Estimates, from a fitted model

Columns: ML-estimated band gap [eV]; ML-estimated bulk modulus K [GPa]
Cd$_{3}$Te$_{2}$CrO$_{10}$ is 2.53, 145
BiAgO$_{2}$ is 2.15, 63
Al$_{1.28}$Ga$_{0.72}$O$_{3}$ is 6.92, 221
Bi$_{2}$Te$_{2.2}$Se$_{0.8}$ is 0.24, 38.0
Mg$_{0.74}$Zn$_{0.26}$S [P3$_{1}$21] is 4.30, 62
Rb$_{3}$NaSn$_{3}$S$_{7.2}$Se$_{0.8}$ is 2.59, 18.8
HoAs$_{5}$O$_{14}$ is 4.60, 66
Ag$_{3}$TaS$_{4}$ is 2.61, 24.2
SnCd$_{2}$Cr$_{4}$Ce$_{2}$S$_{13}$ is 1.01, 77
Bi$_{2}$Al$_{2}$BaO$_{7}$ [R32] is 3.69, 64
Ba3ZrO5 is 4.28, 89
MgSi$_{2}$O$_{5}$ is 8.08, 172
K3Al6ClO10 is 6.43, 72
Tl$_{2}$SiP$_{2}$S$_{6}$ is 2.51, 20.7
Na$_{4}$CdGe$_{2}$Se$_{6}$ is 2.40, 29.3
BaSbSe$_{3}$ is 1.38, 28.4
BeBaSeF is 3.59, 54
InErSr$_{2}$Te$_{5}$ is 1.40, 33.2
CdIn$_{2}$Sn$_{0.96}$Ge$_{0.04}$As$_{4}$ is 0.30, 58
Ba1.8Sr0.2ZnS3 is 3.14, 48.5
Zn$_{2}$LiB$_{3}$O$_{7}$ is 4.47, 81
K$_{0.5}$Rb$_{0.5}$Cu$_{4}$AsS$_{4}$ [P2$_{1}$] is 1.96, 39.1
RbY$_{0.08}$Sm$_{0.92}$GeO$_{4}$ is 5.13, 77
KSn$_{0.2}$Ge$_{0.8}$BiS$_{4}$ is 1.90, 22.7
TbP$_{2}$Ag$_{12}$Se$_{10}$Br$_{5}$ is 1.87, 34.6
AgGaBa$_{2}$S$_{4}$ is 2.71, 47.1
ZnTe$_{0.8}$Se$_{1.2}$ is 1.36, 53
CrAlGd$_{2}$O$_{6}$ is 3.92, 195
Br$_{2}$Sb$_{4}$Se$_{5}$ is 1.50, 23.6
Cu$_{2.06}$Zn$_{0.94}$Hg$_{0.08}$Ge$_{0.57}$Si$_{0.41}$Se$_{4}$ is 1.48, 69
In$_{2}$BaGeSe$_{6}$ [R3] is 2.11, 33.9
Ge$_{0.03}$Si$_{0.97}$C is 2.82, 218